Zr₂Ni₂GaSb [P2₁]; ML-r²SCAN; electronic dielectric constant: 21
Ba₃Ga₂B₄F₂₄ [R3m]; ML-HSE; electronic dielectric constant: 2.0
Rb7BaSbTe3 [P-3]; ML-r²SCAN; electronic contribution to the dielectric constant from r2SCAN: 4.3
MoTiF₆ [R3̄m]; ML-r2SCAN+U and HSE06; electronic dielectric constant: 2.4
SrY2Te4 [Pnma]; ML-r2SCAN and r2SCAN+rVV10; electronic dielectric constant: 7.5
YCuSnS₄ [C2]; ML-r²SCAN; electronic contribution to the dielectric constant from r2SCAN: 7.3
Rb₄NaGa₂AgI₆F₆ [P1̄]; ML-r²SCAN; electronic contribution to the dielectric constant from r2SCAN: 2.9
CaCd₂Te₂S [Cmc2₁]; ML-r²SCAN; electronic contribution to the dielectric constant from r2SCAN: 5.6
Pa₂OF₈ [C2/m]; ML-HSE; electronic dielectric constant: 2.7
CuBeGePN₄ [I4̄]; ML-r²SCAN; electronic dielectric constant: 5.8
Rb₂BaSnTe₄ [I4̄2m]; ML-r²SCAN; electronic contribution to the dielectric constant from r2SCAN: 5.6
Tm2Ta3CuSiS10 [P21]; ML-HSE; electronic dielectric constant: 9
Na₃Gd(SbO₃)₃ [Ama2]; ML-r2SCAN and HSE06; electronic dielectric constant: 3.9
CaZnSb2F14 [R3]; ML-HSE; electronic dielectric constant: 1.9
BaMnO₂I [P2₁2₁2₁]; ML-r2SCAN+U and HSE06; electronic dielectric constant: 3.9
diopside-type CaMgGe₂O₆; ML-r²SCAN; electronic contribution to the dielectric constant from r2SCAN: 3.2
Ga₄Te₅S [Pmm2]; ML-r²SCAN; electronic contribution to the dielectric constant from r2SCAN: 9
Cu₃NbTe₄ [P4̄3m]; ML-r²SCAN; electronic contribution to the dielectric constant from r2SCAN: 9
Li₂BaGeS₄ [I4̄2m]; ML-r²SCAN; electronic contribution to the dielectric constant from r2SCAN: 4.5
SnMo2O8 [C2/m]; ML-r2SCAN and HSE06; electronic dielectric constant: 3.6
Ga₂NiPtO₆ [P2₁/c]; ML-HSE; electronic dielectric constant: 5.0
Al2GeTe4 [Pnma]; ML-r²SCAN; electronic dielectric constant: 11
molybdenum trifluoride [R3̄c]; ML-HSE; electronic dielectric constant: 2.6
Rb₃Ac₂AuS₄ [P2₁/m]; ML-HSE; electronic dielectric constant: 4.5
LiAg₂AlF₆ [Fm3̄m]; ML-r²SCAN; electronic dielectric constant: 2.6
MgTiTeO₆ [P3̄1c]; ML-HSE; electronic dielectric constant: 3.9
Sr₄Sc₇HfZr₄AsS₂₃ [P1]; ML-r²SCAN; electronic contribution to the dielectric constant from r2SCAN: 6.6
Al5RuO9 [P321]; ML-HSE; electronic dielectric constant: 3.7
CaI2 [C2/m]; ML-HSE; electronic dielectric constant: 3.5
Ca₂YTaS₆ [P2₁/c]; ML-r²SCAN; electronic contribution to the dielectric constant from r2SCAN: 7.9
Yb₂LuH₇ [P6₃cm]; ML-HSE; electronic dielectric constant: 6.7
SrLaCuTeS₂ [Cmcm]; ML-r²SCAN; electronic contribution to the dielectric constant from r2SCAN: 6.2